Estimates for ideal, clean interfaces

Crystal, Theory, Remark, Ideal work of separation [J m-2]
cubic Nb3Sn (110) on a cubic Ti3InN (111) substrate, ML-estimated r²SCAN+rVV10, -, 3.74
cubic ScNi2 (110) on a tetragonal CuInS2 (101) substrate, ML-estimated r²SCAN+rVV10, this method failed a lab check: work of separation, 2.69
P-3m1 TiSe2(0001) on F-43m ZrCoBi(100), ML-estimated r²SCAN+rVV10, this method failed a lab check: work of separation, 1.4
Fm-3m Ir(100) on I4/mcm CuAl2(110), ML-estimated r²SCAN+rVV10, -, 5.73
hexagonal SrPd5 (10-10) on a monoclinic Al2O3 (100) substrate, ML-estimated r²SCAN+rVV10, this method failed a lab check: work of separation, 0.94
monoclinic Ta2O5 (110) on an orthorhombic K2SO4 (100) substrate, ML-estimated r²SCAN+rVV10, -, 0.71
cubic Cu (100) on a cubic Rb2Te (111) substrate, ML-estimated r²SCAN+rVV10, this method failed a lab check: work of separation, 0.61
P21/m NbSe3(001) on Pnma Sr3GeO(001), ML-estimated r²SCAN+rVV10, this method failed a lab check: work of separation, 1.47
Pm-3m YB6(110) on Pnma Cr3C2(100), ML-estimated r²SCAN+rVV10, -, 4.04
hexagonal Ti2GaN (10-10) on a hexagonal Be (0001) substrate, ML-estimated r²SCAN+rVV10, -, 1.97
P63/mmc Pt2Si3(0001) on Pm-3m CuAu3(111), ML-estimated r²SCAN+rVV10, -, 2.34
hexagonal HfB2 (0001) on a hexagonal AlN (0001)A substrate, ML-estimated r²SCAN+rVV10, this method failed a lab check: work of separation, 4.59
cubic HfW2 (100) on a cubic Nb3Te (100) substrate, ML-estimated r²SCAN+rVV10, -, 5.6
Fm-3m HfC(100) on I4/m Ga2Te5(101), ML-estimated r²SCAN+rVV10, this method failed a lab check: work of separation, 0.86
cubic Co2MnSn (100) on a tetragonal FePt (101) substrate, ML-estimated r²SCAN+rVV10, -, 4.03
I-42m Ag2ZnSnS4(001) on Fm-3m LiCl(100), ML-estimated r²SCAN+rVV10, -, 0.26